A fitted model's guesses for known or invented materials (not first-principles results)

ML-r2SCAN+rVV10 with HSE06 band edges run on W2SeS3 (Pm), Ni on W's site (remark: further charges may be stable) finished: (+1/0) CTL above the VBM = 0.05 eV
ML-r2SCAN+rVV10 with HSE06 band edges run on orthorhombic La₃TaO₇ (110)/rhombohedral YOF (0001) finished: valence band offset ΔEv (positive if lower in YOF) = 1.18 eV
ML-DFT (r2SCAN) run on Ga₄Zn₇Y₃ (No. 12) finished: modulus of rigidity = 56 GPa
ML-r2SCAN+rVV10 run on UCr₂Na₂S₆ (No. 12) finished: electron effective mass = 1.57 m0
ML-DD-RSH-CAM run on Ga₇ScN₈ (No. 8), Mg-for-Sc substitution (MgSc) (remark: further charges may be stable) finished: (0/−1) CTL above the VBM = 0.81 eV
ML-hybrid DFT (HSE06) run on ThCr₂O₈ (No. 31) finished: high-frequency dielectric constant ε∞ = 3.47
ML-r2SCAN+rVV10 run on Ba₄As₂O (No. 136) finished: enthalpy of formation = -1.78 eV per atom
ML-DFT (r2SCAN) run on filled skutterudite Fe₄LaP₁₂ finished: ωp = 1.45 eV
ML-DFT (r2SCAN) run on Ta₃Gd₁₂AsO₂₈ (No. 12) finished: enthalpy of formation = -3.48 eV per atom
ML-r2SCAN+rVV10 run on Pnnm PtGe2(110) on R3m MoS2(0001) (remark: this method failed a lab check) finished: interfacial work of separation = 0.41 J/m2
ML-hybrid DFT (HSE06) run on amorphous Se25S75 (remark: a learned potential made the glass) finished: estimated band gap Eg excluding band-tail states = 3.01 eV
ML-DFT (r2SCAN) run on arsenic dioxide (No. 4) finished: modulus of rigidity = 21.8 GPa